Crystal & Functional & Unrelaxed work of separation [J/m²] \\
\hline
1L-MoSe2 on a ZrSiS electrode & ML-r²SCAN+rVV10 & 0.30 \\
1L-phosphorene on an Ir(111) electrode & ML-r²SCAN+rVV10 & 3.42 \\
1L-α-In2Se3 (octahedral In down) on a NiSi2(110) electrode & ML-r²SCAN+rVV10 & 0.71 \\
1L-ZrNCl on a Co(0001) electrode & ML-r²SCAN+rVV10 & 0.34 \\
1L-SnS2 on an Al(110) electrode & ML-r²SCAN+rVV10 & 7.56 \\
monolayer SnS on NbSe2 & ML-r²SCAN+rVV10 & 0.40 \\
1L-GaS on a TaSe2 electrode & ML-r²SCAN+rVV10 & 0.25 \\
1L-PdSe2 on a 1T-TaSe2 electrode & ML-r²SCAN+rVV10 & 0.28 \\
1L-PdSe2 on a 1T-TaS2 electrode & ML-r²SCAN+rVV10 & 0.29 \\
1L-GaS on a Re(10-10) electrode & ML-r²SCAN+rVV10 & 1.67 \\
1L-SnSe2 on a VS2 electrode & ML-r²SCAN+rVV10 & 0.26 \\
1L-MoTe2 on a TiSe2 electrode & ML-r²SCAN+rVV10 & 0.30 \\
1L-WSi2N4 on a TaS2 electrode & ML-r²SCAN+rVV10 & 0.33 \\
1L-WSe2 on a HfTe2 electrode & ML-r²SCAN+rVV10 & 0.26 \\
1L-MoSe2 on a NbSe2 electrode & ML-r²SCAN+rVV10 & 0.32 \\
1L-WSi2N4 on a Td-WTe2 electrode & ML-r²SCAN+rVV10 & 0.27 \\
1L-SnSe on an Au(111) electrode & ML-r²SCAN+rVV10 & 0.89 \\
1L-MoSe2 on a W(110) electrode & ML-r²SCAN+rVV10 & 1.52 \\
1L-GaS on a MoSi2(110) electrode & ML-r²SCAN+rVV10 & 0.58 \\
monolayer α-In2Se3 (tetrahedral In down) on Fe(110) & ML-r²SCAN+rVV10 & 3.77 \\
1L-MoTe2 on an Au(111) electrode & ML-r²SCAN+rVV10 & 0.77 \\
1L-WSSe (S side down) on an Ag(100) electrode & ML-r²SCAN+rVV10 & 0.70 \\
1L-Sb2Te3 on a Ru(0001) electrode & ML-r²SCAN+rVV10 & 1.99 \\
1L-MoTe2 on an Ag(100) electrode & ML-r²SCAN+rVV10 & 0.79 \\
monolayer MoS2 on NbS2 & ML-r²SCAN+rVV10 & 0.32 \\
1L-WSSe (S side down) on a Ti2CCl2 electrode & ML-r²SCAN+rVV10 & 0.29 \\
1L-PdS2 on a Mo(111) electrode & ML-r²SCAN+rVV10 & 5.35 \\
1L-SnSe on a VN(100) electrode & ML-r²SCAN+rVV10 & 0.69 \\
monolayer BiOI on Td-WTe2 & ML-r²SCAN+rVV10 & 0.21 \\
1L-PtTe2 on a Pb(110) electrode & ML-r²SCAN+rVV10 & 0.55 \\
1L-ZrNCl on a Cr(110) electrode & ML-r²SCAN+rVV10 & 0.88 \\
1L-PtTe2 on an As(01-12) electrode & ML-r²SCAN+rVV10 & 0.38 \\